Predictions of a model fitted to DFT for real and hypothetical materials

According to ML-r2SCAN with HSE06's shift, amorphous Y55B45 oxide (remark: a learned potential made the glass; this method failed a lab check) has a refractive index at 633 nm of 1.82.